Estimates, from a fitted model

# ML-estimated ΔH_f [eV/atom]; ML-estimated volume per atom [Å³/atom]; ML-estimated compression modulus [GPa]
Zn₂Ga is -0.05 16.10 74
DyFO is -4.22 13.18 140
Ti3Se is -0.71 16.47 130
Eu0.98Ba0.02O is -3.15 17.13 110
Hf₀.₂₀₂₅Zr₀.₆₀₇₅Ni₂ is -0.47 13.58 170
RbYF₄ is -3.99 16.74 48
F₄Ir is -1.48 12.98 32
Zn₄P₂O₉ is -2.26 12.51 73